These calculated values have been blurred a little, so none is exact.

In the approximate HSE06 description of O on F's site next to a vacancy of Ca in CaF2 (Fm-3m) (remark: O_F–v_Ca(-3) may not be converged; O_F–v_Ca can rearrange into a lower defect), the (−2/−3) defect level above the top of the valence band is 5.87 eV.
Approximate HSE06 | a nearest-neighbor Ca_Hf–Sn_Hf pair in baddeleyite-type HfO2 (remark: the host may rearrange around Ca_Hf–Sn_Hf(0)) | metastable (0/−1) defect level above the top of the valence band | about 1.85 eV
This section concerns BiI3 on GeSe (remark: this method failed a lab check: barrier for holes), whose valence band lineup (GeSe measured from BiI3) in approximate r2SCAN+rVV10 with HSE06 band edges is 2.16 eV.
Our approximate r2SCAN+rVV10 with HSE06 band edges estimate of the conduction band lineup (AlGaN2 measured from ZrO2) for an AlGaN2(100) [wurtzite (11-20)]/cubic ZrO2(110) stack is 0.9 eV.
The approximate HSE06 result for the E_m (3D) of P diffusing interstitially in In2O3 (Ia-3, bixbyite, charge state +5) (remark: r2SCAN's barrier changed by -0.57 eV from the smaller supercell to the larger, so it may not be converged in the cell's size) is about 2.2 eV.
Turning to B on C's site next to interstitial F in 4H-SiC (P63mc), the approximate HSE06 metastable (0/−1) defect level below the bottom of the conduction band amounts to 0.45 eV.
At the approximate r2SCAN+rVV10 with HSE06 band edges level, the conduction band lineup (CdPSe3 measured from PtTeSe) for a bilayer with CdPSe3 on top of PtTeSe is 0.95 eV.
